Machine-learning estimates, not calculations

compound; method; remark; work of separation [J m-2]
Im3̄m V(110) on P3̄m1 SrZn₂As₂(0001); estimated r²SCAN+rVV10; this method failed a lab check: work of separation; 2.52
Os(0001)–C(111) (diamond structure) interface; estimated r²SCAN+rVV10; this method failed its lab check; 2.68
Fm3̄m LaH₂(111) on Cmcm TiSi₂(010); estimated r²SCAN+rVV10; -; 2.38
Fm-3m Ag(100) on P41212 Ti5Si4(001); estimated r²SCAN+rVV10; -; 2.48